monoclinic Ga6 Ge4 N6 Th1 Ti6 Zr1 in Cm, No. 8 by ML-DFT-r2SCAN → least unscreened plasma energy over polarisations 1.60 eV
monoclinic Ca8Pt2Bi intermetallic in C2/m, No. 12 by ML-DFT-r2SCAN → least unscreened plasma energy over polarisations 1.97 eV
orthorhombic Ga1 Ir3 Ni3 P3 Si2 in Cmmm, No. 65 by ML-DFT-r2SCAN → least unscreened plasma energy over polarisations 2.91 eV
Ti3AsO2 in P63/mmc by ML-DFT-r2SCAN → least unscreened plasma energy over polarisations 2.62 eV
Sc4Cr2Ga3C3 in C2/c by ML-DFT-r2SCAN → least unscreened plasma energy over polarisations 0.95 eV
tetragonal lanthanum manganese gallium silicide La3Mn4Ga10Si6 in P4/mbm, No. 127 by ML-DFT-r2SCAN → least unscreened plasma energy over polarisations 1.57 eV
rhombohedral La4SnGa3 intermetallic in R-3m, No. 166 by ML-DFT-r2SCAN → least unscreened plasma energy over polarisations 3.07 eV
Ba2NiSn7 in P-4m2 by ML-DFT-r2SCAN → least unscreened plasma energy over polarisations 1.69 eV
monoclinic As5 C1 Nb4 in C2/m, No. 12 by ML-DFT-r2SCAN → least unscreened plasma energy over polarisations 2.08 eV
rhombohedral lithium titanium nickel oxide Li2Ti5Ni4O9 in R3m, No. 160 by ML-DFT-r2SCAN → least unscreened plasma energy over polarisations 0.46 eV
Ca3IrGa3 in Cmcm by ML-DFT-r2SCAN → least unscreened plasma energy over polarisations 1.71 eV
orthorhombic La5 P4 Te1 in Immm, No. 71 by ML-r2SCAN+rVV10 → least unscreened plasma energy over polarisations 2.40 eV
monoclinic V2Pd4Au3 intermetallic in C2/m, No. 12 by ML-DFT-r2SCAN → least unscreened plasma energy over polarisations 2.23 eV
Mg4NbRh4Ga in Cmmm by ML-DFT-r2SCAN → least unscreened plasma energy over polarisations 2.84 eV
tetragonal titanium indium carbide Ti5InC2 in I4/mcm, No. 140 by ML-DFT-r2SCAN → least unscreened plasma energy over polarisations 2.00 eV
tetragonal Bi4 Rh3 Se2 Y1 in P-4m2, No. 115 by ML-r2SCAN+rVV10 → least unscreened plasma energy over polarisations 1.88 eV
trigonal BaCa3Pd8 intermetallic in P3m1, No. 156 by ML-DFT-r2SCAN → least unscreened plasma energy over polarisations 2.17 eV
Mg2Ti6B4C3 in Pmmn by ML-DFT-r2SCAN → least unscreened plasma energy over polarisations 1.21 eV
rhombohedral La3Pd2Pt7 intermetallic in R-3m, No. 166 by ML-DFT-r2SCAN → least unscreened plasma energy over polarisations 2.45 eV
Nb5VAs6 in Immm by ML-DFT-r2SCAN → least unscreened plasma energy over polarisations 2.11 eV
orthorhombic Ag1 Au5 Pt5 Rh1 Y12 in Immm, No. 71 by ML-DFT-r2SCAN → least unscreened plasma energy over polarisations 4.29 eV
orthorhombic Au3Rh3Zn intermetallic in Cmmm, No. 65 by ML-DFT-r2SCAN → least unscreened plasma energy over polarisations 3.37 eV
La2NiAgAl4 in Amm2 by ML-DFT-r2SCAN → least unscreened plasma energy over polarisations 2.63 eV
tetragonal SrY2Mg3 intermetallic in P4/mmm, No. 123 by ML-DFT-r2SCAN → least unscreened plasma energy over polarisations 2.74 eV